Neural-network predictions for known or invented materials (not calculations):

With ML-DFT (r2SCAN), we obtain for Mg2Al3BiIr2O12 [Cmc21] (remark: without LO-TO splitting) a highest phonon wavenumber at q = 0 (without LO–TO splitting) of 796 cm⁻¹.
Calculations on Si₆Ge₂₇HN₃₇ [P4̄] with ML-DFT (r2SCAN) (remark: without LO-TO splitting) yield a highest phonon wavenumber at q = 0 (without LO–TO splitting) of 1075 cm⁻¹.